In place of calculations or measurements, all entries below give a machine-learned model's estimate of what the named method would yield. Some random noise has been added.

We consider the defect in Si-I made by adding one Pt atom in an interstitial position to the vacancy-dopant cluster S2V, for which the ML-HSE06 hybrid DFT attachment energy (one extra neutral interstitial joining a neutral cluster, positive if bound) is 3.0 eV.
The cumulative binding energy for the vacancy-centred AlSn2V cluster in silicon (Si) (remark: all defects neutral), according to ML-HSE06 hybrid DFT, is 3.04 eV.
For the sequential binding energy (energy with which the preformed neutral cluster holds one further neutral interstitial) for one Ta atom in an interstitial position trapped by a vacancy decorated with one P on adjacent substitutional sites in diamond cubic silicon, the ML-HSE06 hybrid DFT value is 3.51 eV.
For a vacancy with four Te on neighbouring lattice sites in diamond-cubic germanium with the Ru_i defect attached, ML-HSE06 hybrid DFT gives the neutral-interstitial binding energy as about 1.28 eV.
The ML-HSE06 hybrid DFT result for the binding energy of the added interstitial of Pd at an interstitial site added to a dopant-vacancy complex of composition In2V in silicon (remark: all defects neutral) is about 2.7 eV.
